Pd5Sc6 (Immm, #71)
functional: ML-r²SCAN
room-temperature resistivity: 31 uOhm cm

RhCo2Ti (P4_12_12, #92)
functional: ML-PBEsol
room-temperature resistivity: 30 uOhm cm

Ag8Hf2Ba2SbAs6 (P3m1, #156)
functional: ML-PBEsol+SOC
room-temperature resistivity: 64 uOhm cm

Pt2MgAs (Fm-3m, #225)
functional: ML-r²SCAN
room-temperature resistivity: 51 uOhm cm